Surrogate-model predictions

According to ML-estimated HSE06, N on the O site paired with a Mn_i interstitial in monoclinic HfO2 (P21/c) has an energy gain upon N_O(+3) + Mn_i(+4) → N_O–Mn_i(+7) of -1.62 eV.
According to surrogate HSE06, phosphorus on the oxygen site paired with a Ni_i interstitial in alpha-Al2O3 (R-3c) has an energy lowering upon pairing, P_O(-1) + Ni_i(+1) → P_O–Ni_i(0) of 1.54 eV.
At the ML-HSE06 hybrid DFT level, the complex formed by magnesium at the carbon position and vanadium at the silicon position in 4H-silicon carbide (remark: shallow levels aren't counted) shows a (+1/0) charge transition level above the VBM of 0.97 eV.